None of the values below was calculated or measured; each is a machine-learned estimate of what the named method would yield. Some random noise has been added.

For Co(0001) deposited over an amount of B equivalent to 1/4 ML on fluorite-type ThO2(111) (remark: this method failed a lab check: a work of adhesion's change between two substrates), the interfacial work of separation expected from estimated r2SCAN+rVV10 is 1.5 J/m².
In the case of the Ni(001)/Mg-ended KMgF3(001) (cubic perovskite structure) interface with Cl at 0.54 monolayer coverage (remark: this method failed a lab check: a work of adhesion's change between two substrates), the work of adhesion (energy per area to part the interface into relaxed surfaces, leaving the impurity where the energy is lower) from estimated r2SCAN+rVV10 is 0.43 J/m².
Applied to the Sc(0001)/Ta-ended Ta2B(001) (CuAl2 structure) boundary decorated with an amount of C equivalent to 1/2 ML (remark: this method has passed no lab check, and failed one on pairs that react), estimated r2SCAN+rVV10 gives the work of separation (relaxed, with the impurity staying on whichever surface gives the lower energy) as about 3.5 J/m2.
Next is Mo(110) on Co-ended CoSi(111) (FeSi structure) with 7.0e14 atoms/cm² of O between them (remark: not checked against measurements), where estimated r2SCAN puts the work of separation after relaxation at 1.4 J/m2.
The relaxed separation energy per unit area that estimated r2SCAN+rVV10 assigns to Mo(110) bonded to Hf-ended orthorhombic perovskite-type SrHfO3(101) with 1.2e15 atoms/cm² of C in between (remark: this method failed a lab check: a work of adhesion's change between two substrates) is 0.8 J/m².
For bixbyite-type In2O3(110) covered first with O impurities at 7.6e14 cm⁻² and then with AgMg(110) (remark: this method failed a lab check: a work of adhesion's change between two substrates), the relaxed interfacial work of separation at the estimated r2SCAN+rVV10 level of theory is 1.28 J/m2.
For reference, the estimated r2SCAN+rVV10 relaxed separation energy per unit area for a layer of Cu(111) on a substrate of YF3(010) (β-YF3 structure) with a sheet density of 5.4e14 Si atoms per cm² sandwiched between them (remark: this method failed a lab check: a work of adhesion's change between two substrates) is 0.3 J/m².
The value we adopt for the estimated r2SCAN+rVV10 relaxed work of separation (impurity left on the energetically preferred surface) of In(101)/Mo-ended CuAl2-type Mo2B(001) with 6.5e14 atoms/cm² of S between film and substrate (remark: this method has passed no lab check, and failed one on pairs that react) is 1.1 J/m².
Within the estimated r2SCAN+rVV10 approximation, the relaxed separation work (lower of the values for leaving the impurity on the film or on the substrate) for the Nb(110)/Ti2N(111) (anti-rutile structure) interface with S at a coverage of 1.06 ML (remark: this method has passed no lab check, and failed one on pairs that react) takes the value 2.0 J/m².
[estimated r2SCAN] The work of separation for an interface holding a sheet density of 1.0e15 B atoms per cm² between Sc(0001) and In2O3(110) (bixbyite structure) (remark: not checked against measurements) is about 4.14 J/m².
At the estimated r2SCAN level, the work of separation (relaxed, with the impurity staying on whichever surface gives the lower energy) for Au(111) bonded to fluorite-type SrF2(111) with 6.0 atoms/nm² of H in between (remark: not checked against measurements) is 0.07 J/m².
